Within ML-r2SCAN, the (100) facet of B2 Be3 O11 Sc2 Sr2 in I-4m2 is found to have an ionisation energy of 5.69 eV.

Within ML-r2SCAN, ordered Hf0.5Ti0.5W2Au in Cmmm is found to have a bulk elastic modulus of 220 GPa.